Estimated by a model fitted to DFT

Al(100)/NdRhO<sub>3</sub>(001) stack by surrogate r2SCAN+rVV10 (remark: this method failed a lab check: work of separation) → work of separation 3.25 J m⁻²
YPt<sub>3</sub>(100)/PtP<sub>2</sub>(100) stack by surrogate r2SCAN+rVV10 (remark: this method failed a lab check: work of separation) → work of separation 3.49 J m⁻²